Estimates, from a fitted model

For each compound: ML-estimated optical dielectric constant; ML-estimated forbidden gap [electronvolts]; ML-estimated Young's modulus [GPa]
Li3Ta3Zn2Ge6O23 = 3.34 4.60 120
Li1.9Na0.1O = 2.69 6.82 140
Ti4SnS8 = 11.6 0.27 77
lead monobromide = 7.1 1.33 21
PrGa2P3 = 11.8 0.85 110
Na9CdSiP5 = 6.0 1.70 44
Ag2PdIF9 = 2.86 2.31 27
KBaF3 = 2.02 10.03 49
Bi0.1Y0.9VS4 = 7.2 1.43 52
CdCoI5 = 5.01 2.52 20
SrBaHgN2 = 6.5 1.29 69
SbFeH3 = 8.3 1.37 56
Yb0.9In0.1F3 = 2.36 4.96 110
LiCuF3 = 2.44 3.69 80
pyrochlore Ce2Nd2O7 = 4.80 3.39 190
OsNiP4 = 18.3 0.59 280